Output of a DFT surrogate for materials that may not exist (not simulated directly)

Within ML-r²SCAN, a-SiO2/RaO_x/a-HfO2 (remark: a learned potential made the glass; this method failed a lab check; the HfO2 is largely crystalline) is found to have a ΔVT of -1.120 V.
a stack with a mixed oxide of holmium (50%) and samarium (50%) between amorphous SiO2 and amorphous HfO2 was studied in ML-r²SCAN (remark: a learned potential made the glass; this method failed a lab check; the HfO2 is largely crystalline), where its ΔVT equals -0.423 V.
a stack with a mixed oxide of thulium (75%) and lutetium (25%) between amorphous SiO2 and amorphous HfO2 was studied in ML-r²SCAN (remark: a learned potential made the glass; this method failed a lab check; the HfO2 is largely crystalline), where its ΔVT equals -0.243 V.
a stack with a mixed oxide of thallium (75%) and scandium (25%) between amorphous SiO2 and amorphous HfO2 was studied in ML-r²SCAN (remark: a learned potential made the glass; this method failed a lab check; the HfO2 is largely crystalline), where its ΔVT equals -1.001 V.
amorphous SiO2/HfO2 with an oxide layer of 75% La and 25% Gd was studied in ML-r²SCAN (remark: a learned potential made the glass; this method failed a lab check; the HfO2 is largely crystalline), where its ΔVT equals -0.608 V.
a stack with a mixed oxide of titanium (75%) and yttrium (25%) between amorphous SiO2 and amorphous HfO2 was studied in ML-r²SCAN (remark: a learned potential made the glass; this method failed a lab check; the HfO2 is largely crystalline), where its ΔVT equals -0.119 V.
Within ML-r²SCAN, a stack with a mixed oxide of lanthanum (75%) and rubidium (25%) between amorphous SiO2 and amorphous HfO2 (remark: a learned potential made the glass; this method failed a lab check; the HfO2 is largely crystalline) is found to have a ΔVT of -1.021 V.
amorphous SiO2/HfO2 with an oxide layer of 75% Ba and 25% Li was studied in ML-r²SCAN (remark: a learned potential made the glass; this method failed a lab check; the HfO2 is largely crystalline), where its ΔVT equals -1.304 V.
amorphous SiO2/HfO2 with an oxide layer of 50% Ga and 50% U was studied in ML-r²SCAN (remark: a learned potential made the glass; this method failed a lab check; the HfO2 is largely crystalline), where its ΔVT equals -0.028 V.
Within ML-r²SCAN, the a-SiO2/a-HfO2 interface with La–Lu oxide interlayer (cation ratio 50:50, total cation dose 3.6×10¹⁴ cm⁻²) (remark: a learned potential made the glass; this method failed a lab check; the HfO2 is largely crystalline) is found to have a ΔVT of -0.449 V.
a stack with a mixed oxide of lanthanum (50%) and tellurium (50%) between amorphous SiO2 and amorphous HfO2 was studied in ML-r²SCAN (remark: a learned potential made the glass; this method failed a lab check; the HfO2 is largely crystalline), where its ΔVT equals -0.625 V.
a stack with a mixed oxide of lithium (50%) and gadolinium (50%) between amorphous SiO2 and amorphous HfO2 was studied in ML-r²SCAN (remark: a learned potential made the glass; this method failed a lab check; the HfO2 is largely crystalline), where its ΔVT equals -0.698 V.
Within ML-r²SCAN, amorphous SiO2/HfO2 with an oxide layer of Sm, at 10.9×10¹⁴ cations/cm² (remark: a learned potential made the glass; this method failed a lab check; the HfO2 is largely crystalline) is found to have a ΔVT of -0.492 V.
a stack with a mixed oxide of phosphorus (75%) and titanium (25%) between amorphous SiO2 and amorphous HfO2 was studied in ML-r²SCAN (remark: a learned potential made the glass; this method failed a lab check; the HfO2 is largely crystalline), where its ΔVT equals -0.424 V.
a stack with a mixed oxide of thallium (75%) and niobium (25%) between amorphous SiO2 and amorphous HfO2 was studied in ML-r²SCAN (remark: a learned potential made the glass; this method failed a lab check; the HfO2 is largely crystalline), where its ΔVT equals -0.978 V.
amorphous SiO2/HfO2 with an oxide layer of 50% B and 50% Sn was studied in ML-r²SCAN (remark: a learned potential made the glass; this method failed a lab check; the HfO2 is largely crystalline), where its ΔVT equals -0.084 V.